{"formula": "glassy Si0.96Al0.04OxNy (N/(N+O) = 0.14)", "xc": "ML-r²SCAN", "remark": "a learned potential made the glass", "formation energy E_f [eV atom⁻¹]": -2.6}
{"formula": "hexagonal GaN(0001)A/RbGeI3(110) stack", "xc": "ML-r²SCAN+rVV10 with HSE06 band edges", "valence-band edge of the film above that of the substrate [eV]": -2.8}
{"formula": "triclinic Ti6NbZnN5 (001) surface", "sg": "#2", "xc": "ML-r²SCAN", "work function Φ [eV]": 3.7}
{"formula": "monoclinic Ca3In2Br8", "sg": "#12", "xc": "ML-r²SCAN+rVV10", "electron band mass [mₑ]": 1.0}